| Compound | Symmetry | Functional | Result |
|---|---|---|---|
| Zr4NbW2SeO15 | I41md | ML-r2SCAN+rVV10 | hole mass 6.6 m_e |
| La2SbH3 | C2/m | ML-r2SCAN meta-GGA | hole mass 0.62 m_e |
| Cs3Ge2Br4Cl3 | Imm2 | ML-r2SCAN+rVV10 | hole mass 0.176 m_e |
| MgGaIrO5 | P-1 | ML-r2SCAN meta-GGA | hole mass 2.67 m_e |
| Cd3Ag2Cl4F4 | P3m1 | ML-r2SCAN+rVV10 | hole mass 4.8 m_e |
| Mg3Al10Zn2O20 | C2 | ML-r2SCAN meta-GGA | hole mass 4.8 m_e |
| Pb2(OH)2BrCl | Pma2 | ML-r2SCAN meta-GGA | hole mass 1.44 m_e |
| US2O7 | P-1 | ML-r2SCAN+rVV10 | hole mass 13.9 m_e |
| CaLaAlO4 | P21 | ML-r2SCAN meta-GGA | hole mass 2.68 m_e |
| Sr2VTeH3O9 | P1 | ML-r2SCAN meta-GGA | hole mass 10.3 m_e |
| Sb2O5 | P-1 | ML-r2SCAN meta-GGA | hole mass 6.0 m_e |
| Bi2Al4Te9 | P21/m | an ML model of a calculation of effective masses (r2SCAN on HSE06+D3's structure, without spin-orbit coupling) | mean hole mass 0.84 mₑ |
| C6H18B10O2 | P-1 | ML-r2SCAN+rVV10 | hole mass 11.0 m_e |
| Cs2InCl5 | Pnma | ML-r2SCAN+rVV10 | hole mass 7.3 m_e |
| CsK2HgH5 | I4/mcm | ML-r2SCAN meta-GGA | hole mass 1.13 m_e |
| Ba6CeO8 | Fm-3m | ML-r2SCAN meta-GGA | hole mass 1.67 m_e |